Output of a DFT surrogate for possibly hypothetical materials (not simulated directly).

[ML-HSE06+SOC] SiGe (9.375% Ge)/SiGe (3.125% Ge) interface on GaAs(001) (remark: this method failed a lab check): conduction-band offset (Si0.96875Ge0.03125 minus Si0.90625Ge0.09375) = -0.04 eV
[ML-r2SCAN with HSE06's shift] amorphous Si73Zr11Ni8Li8 oxide (remark: a learned potential made the glass; this method failed a lab check): estimated optical band gap (Tauc) = 5.82 eV
[ML-r2SCAN meta-GGA] AmZrSnTeO9 [P-1], 300 K: lattice thermal conductivity without isotope scattering = 6.4 W/(m·K)
[ML-r2SCAN meta-GGA] CuGe2Sb3 [Cc]: formation enthalpy = 0.08 eV per atom
[ML-r2SCAN+rVV10 with HSE06 band edges] Fm-3m BaSe(100) on P21/m Zn3Mo2O9(101): valence-band offset (BaSe minus Zn3Mo2O9) = 2.02 eV
[ML-r2SCAN meta-GGA] Sn in the Pd matrix (T = 650 K): intergranular segregation free energy = -0.24 eV
[ML-r2SCAN+rVV10] YScO3 (100) (Pnma)/CaSnO3 (10-14) (R-3) stack, fit 3 (remark: this method failed a lab check): work of separation (WoS) = 2.06 J m-2
[ML-r2SCAN meta-GGA] SrZrO3 [I4/mcm], neutral Sr monovacancy, Sr-rich limit: formation energy = 9.47 eV
[ML-r2SCAN meta-GGA] C15H17AuBrN5 [P-1]: formation enthalpy = -0.04 eV per atom
[ML-r2SCAN meta-GGA] Sc4MgAg5 [P4/mmm]: bulk modulus K = 83 GPa
[ML-r2SCAN meta-GGA] ZrO2 with a Mg3Ta metal gate (remark: a learned potential made the glass): ideal work of separation with unrelaxed surfaces = 2.01 J m-2
[ML-r2SCAN+rVV10] (0001) FePa2O6 surface [P-3m1]: ionization potential = 4.39 eV
[ML-r2SCAN+rVV10] ordered Cs0.2K0.8Br [Immm]: electron effective mass m* = 0.39 m₀
[ML-r2SCAN meta-GGA] Ba2SrUO6 [R-3]: ε(0) = 18.7
[ML-r2SCAN meta-GGA] Sc6RuBi2 [P-62m]: Drude plasma energy ħΩ_p = 1.76 eV
[ML-r2SCAN meta-GGA] bcc W, isolated Ru solute atom: impurity solution energy relative to its pure element = 0.86 eV